At the ML-r2SCAN+rVV10 and HSE06 level, K4Sr3PbCl12 (potassium strontium lead chloride) (space group F-43m) shows a static relative permittivity of 6.4.

At the ML-r2SCAN level, NdZnPO (space group R-3m) shows a static relative permittivity of 17.

At the ML-HSE06 level, Bi4As2O11 (space group P-1) shows a static relative permittivity of 35.

According to ML-r2SCAN+U and HSE06, BaTaCu5B4O13 (space group P2_1/m) has a static relative permittivity of 11.

At the ML-r2SCAN and HSE06 level, ZnCoOSe (space group Iba2) shows a static relative permittivity of 10.

At the ML-r2SCAN and r2SCAN+rVV10 level, ordered SrZn0.5Mg0.5S2 (space group P2/m) shows a static relative permittivity of 22.

According to ML-r2SCAN, Ba3LaNb3S12 (barium lanthanum niobium sulfide) (space group R3) has a static relative permittivity of 32.

According to ML-r2SCAN+U and HSE06, Ti3Nb6O11 (titanium niobium oxide) (space group P-3m1) has a static relative permittivity of 17.

According to ML-r2SCAN, HfZr2Be6N8 (space group R-3m) has a static relative permittivity of 26.

At the ML-r2SCAN level, barium trisulfide (BaS3) (space group P-42_1m) shows a static relative permittivity of 11.

At the ML-r2SCAN level, Sc3IrO6 (scandium iridium oxide) (space group R-3) shows a static relative permittivity of 14.

At the ML-HSE06 level, europium orthoborate (EuBO3) (space group R-3c) shows a static relative permittivity of 13.

According to ML-HSEsol, Cs2BaThS4 (space group P2/m) has a static relative permittivity of 12.

According to ML-r2SCAN+U and PBEsol+U, Sr3Ga2MoO9 (strontium gallium molybdenum oxide) (space group C2) has a static relative permittivity of 33.

At the ML-r2SCAN level, Zn3Al3NbSi2O14 (space group P321) shows a static relative permittivity of 10.

At the ML-HSE06 level, PbZrO3 (space group Pbam) shows a static relative permittivity of 111.